* GaCo₂Dy (space group Pmma), neutral Va_Co defect, Co-rich regime: ML-DFT-r2SCAN defect formation energy 1.0 eV
* Zr3Mn2Fe5Ge4Pd6 (space group C2/m), neutral Fe vacancy, Fe-rich: ML-DFT-r2SCAN defect formation energy 0.6 eV
* C₁₄H₈Cu₂I₆O (space group C2/c), neutral Va_C defect, C-rich regime: ML-r²SCAN+rVV10 defect formation energy 0.5 eV
* YZn₂AgS₄ (space group I4̄2m), neutral Va_S defect, S-rich regime: ML-DFT-r2SCAN defect formation energy 3.0 eV
* Mn₂HoGe₂ (space group I4/mmm), neutral Va_Mn defect, Mn-rich regime: ML-DFT-r2SCAN defect formation energy 1.3 eV
* Cs₄H₂Te (space group Cmmm), neutral Va_Cs defect, Cs-rich regime: ML-r²SCAN+rVV10 defect formation energy 2.0 eV
* Li2CdTe2 (space group P21/c), neutral Te vacancy, Te-rich: ML-r²SCAN+rVV10 defect formation energy 2.5 eV
* Na₃AsS₃ (space group P2₁3), neutral Va_S defect, S-rich regime: ML-r²SCAN+rVV10 defect formation energy 2.2 eV
* RhInVTiO₇ (space group Cm), neutral Va_O defect, O-rich regime: ML-DFT-r2SCAN defect formation energy 3.4 eV
* Na5AtBr4 (space group C2/m), neutral At vacancy, At-rich: ML-r²SCAN+rVV10 defect formation energy 3.2 eV
* FeRa₃O₄ (space group C2/m), neutral Va_O defect, O-rich regime: ML-DFT-r2SCAN defect formation energy 5.0 eV
* Ga₂ZnMn (space group I4/mmm), neutral Va_Mn defect, Mn-rich regime: ML-DFT-r2SCAN defect formation energy 0.7 eV